Estimates, from a fitted model

# ML-estimated thermal conductivity [W m⁻¹ K⁻¹]; ML-estimated volume per atom [Å³]; ML-estimated incompressibility [GPa]; ML-estimated formation enthalpy [eV per atom]
MgSb is 2.90, 27.2, 42.1, -0.37
KYTi₂O₆ is 2.86, 11.85, 162, -3.35
TiCrSn is 4.29, 16.88, 108, -0.26
Rb₃CdI₅ is 0.478, 44.8, 10.7, -1.42
Si₀.₁₅Ge₀.₈₅ is 14.3, 22.2, 78, -0.03
Ni71C29 is 20.9, 9.49, 215, 0.06
Ru₂As is 5.9, 14.13, 219, -0.17
CsPd₂Br₅ is 0.84, 31.5, 12.7, -0.89